Estimated by a model fitted to DFT

Os (0001) in contact with diamond-type C (001) / ML-r²SCAN+rVV10 (remark: this method failed its lab check) / work of separation (WoS): 5 J/m^2
TiN (001) in contact with β-silicon nitride-type Si₃N₄ (10−10) / ML-r²SCAN+rVV10 (remark: this method failed its lab check) / work of separation (WoS): 1.3 J/m^2
film of BiCuS₂ (001) (Pnma) on SmSF (001) (P4/nmm) / ML-r²SCAN+rVV10 / work of interfacial separation: 0.4 J/m^2
I41/amd WB(001) on Fm-3m TaC(100) / ML-r²SCAN+rVV10 / work of interfacial separation: 3.9 J/m^2
film of LaCuO₃ (10-14) (R-3c) on PrHg (110) (Pm-3m) / ML-r²SCAN+rVV10 / work of interfacial separation: 4.5 J/m^2
AgMg (110) in contact with Ta₃N₅ (110) / ML-r²SCAN+rVV10 (remark: this method failed its lab check) / work of separation (WoS): 1.3 J/m^2
film of ZrRh₃ (100) (Pm-3m) on HfIr₃ (111) (Pm-3m) / ML-r²SCAN+rVV10 / work of interfacial separation: 4.8 J/m^2
film of PtSn (10-11) (P6₃/mmc) on HfN (100) (Fm-3m) / ML-r²SCAN+rVV10 / work of interfacial separation: 2.6 J/m^2
film of Nb (110) (Im-3m) on LaMg₂ (111) (Fd-3m) / ML-r²SCAN+rVV10 / work of interfacial separation: 2.6 J/m^2
film of PdP₂O₆ (010) (Pmna) on PrOI (001) (P4/nmm) / ML-r²SCAN+rVV10 / work of interfacial separation: 0.2 J/m^2
film of Pt₅Se₄ (001) (P2₁/c) on Si (111) (Fd-3m) / ML-r²SCAN+rVV10 (remark: this method failed a lab check: work of separation) / work of interfacial separation: 2 J/m^2
film of MnIr (101) (P4/mmm) on PtTe (0001) (R-3m) / ML-r²SCAN+rVV10 / work of interfacial separation: 1.7 J/m^2
Fm-3m NdSb(100) on Fd-3m LaNi2(111) / ML-r²SCAN+rVV10 / work of interfacial separation: 1.5 J/m^2
Fm-3m Ag(100) on Pm-3m VRh3(110) / ML-r²SCAN+rVV10 / work of interfacial separation: 2.9 J/m^2
P42/mnm IrO2(101) on Pmmn TaNi3(010) / ML-r²SCAN+rVV10 / work of interfacial separation: 4.6 J/m^2
film of HgIn (01-12) (R-3m) on ScAl₃ (111) (Pm-3m) / ML-r²SCAN+rVV10 / work of interfacial separation: 1.7 J/m^2
film of TbTe (100) (Fm-3m) on NbB₂ (10-11) (P6/mmm) / ML-r²SCAN+rVV10 / work of interfacial separation: 1.5 J/m^2
film of HfSi (210) (Pnma) on NiGe (101) (Pnma) / ML-r²SCAN+rVV10 / work of interfacial separation: 2.8 J/m^2
Ce (111) in contact with MgCO₃ (10−14) / ML-r²SCAN+rVV10 (remark: this method failed a lab check: a work of adhesion's change between two substrates) / work of separation (WoS): 0.8 J/m^2
film of LaSb₅O₁₂ (10-14) (R-3m) on Rb₂SnCl₆ (110) (Fm-3m) / ML-r²SCAN+rVV10 / work of interfacial separation: 0.4 J/m^2
film of FeCo (110) (Pm-3m) on LaSn₃ (100) (Pm-3m) / ML-r²SCAN+rVV10 / work of interfacial separation: 2.9 J/m^2
film of CuAu₃ (110) (Pm-3m) on Sb₂Se₃ (100) (Pnma) / ML-r²SCAN+rVV10 (remark: this method failed a lab check: work of separation) / work of interfacial separation: 1 J/m^2
Pnma IrGe(101) on I4/mmm TaNi2(001) / ML-r²SCAN+rVV10 / work of interfacial separation: 4 J/m^2
film of Ti (10-10) (P6₃/mmc) on MoB₂ (10-14) (R-3m) / ML-r²SCAN+rVV10 / work of interfacial separation: 5.3 J/m^2